Q: What does ML-r2SCAN+rVV10 give for Si5H4HgO4 (No. 92)?
A: The elastic anisotropy index Aᵁ is 2.9.

Task: estimate the ML-r2SCAN+rVV10 result for SnO2(101) covered by CuZn(110) (remark: this method failed a lab check).
Answer: effective work of adhesion min(W_sep, 2γ_metal) 1.76 J m-2

Q: What does ML-DFT (r2SCAN) give for BaNi2Rh5 (Immm)?
A: The C12 is 103 GPa.

Task: estimate the ML-DFT (r2SCAN) result for Ho5In3S (No. 193).
Answer: electronic density of states at the Fermi level N(EF) 0.66 per eV per atom